{"compound": "NiPdPtAl", "space_group": "I-4m2", "system": "(001)-oriented surface", "method": "ML-r²SCAN", "electron work function [eV]": 4.5}
{"compound": "Pt2Mg", "space_group": "P-3m1", "system": "(11-22)-oriented surface", "method": "ML-r2SCAN+rVV10", "electron work function [eV]": 4.7}